Estimates for ideal, clean interfaces

{"compound": "TiIr3(110) deposited on Mo2B(001)", "method": "ML-estimated r2SCAN+rVV10", "work of separation W_sep [J/m2]": 5.83}
{"compound": "CaO(100) deposited on P(010)", "method": "ML-estimated r2SCAN+rVV10", "work of separation W_sep [J/m2]": 0.44}